ML estimates for known or invented materials:

When CaSi deposited on c-BN(110) is calculated with ML-r2SCAN, the interface energy is 2.9 J/m2. When O and Ge on each other's sites in O2Ge3 (P63/mmc) (charge: 0) is calculated with ML-r2SCAN, the site-exchange energy for two neighboring atoms is 3.6 eV. We ran ML-HSE06 with spin–orbit coupling on In₀.₀₆₂₅Al₀.₉₃₇₅As₀.₃₁₂₅P₀.₆₈₇₅/In₀.₄₃₇₅Al₀.₅Ga₀.₀₆₂₅P, strained to GaAs (110) (remark: this method failed a lab check) and found that its band offset VBM(In₀.₀₆₂₅Al₀.₉₃₇₅As₀.₃₁₂₅P₀.₆₈₇₅) − VBM(In₀.₄₃₇₅Al₀.₅Ga₀.₀₆₂₅P) is 0.0 eV. We ran ML-r2SCAN with HSE06 band edges on YRh₂ deposited on GaN(0001) (remark: this method failed a lab check) and found that its n-type barrier height is 1.3 eV. We ran ML-r2SCAN on a learned potential's paths on V_B migration in Ti₃B (Cmcm, #63) (path: the easiest) and found that its diffusion energy barrier is 1.9 eV. When In₀.₄₃₇₅Ga₀.₅₆₂₅As₀.₆₂₅P₀.₃₇₅/Al₀.₅Ga₀.₅Sb, strained to InAs (001) is calculated with ML-HSE06 with spin–orbit coupling (remark: this method failed a lab check), the band offset VBM(In₀.₄₃₇₅Ga₀.₅₆₂₅As₀.₆₂₅P₀.₃₇₅) − VBM(Al₀.₅Ga₀.₅Sb) is -0.3 eV. We ran ML-r2SCAN+rVV10 on KNaS (Pnma, #62) (absolute temperature 300 K) and found that its monoisotopic lattice thermal conductivity is 2.2 W/(m·K). When TaSb₃O₇ (P1̄, #2) is calculated with ML-r2SCAN, the modulus of rigidity is 36 GPa.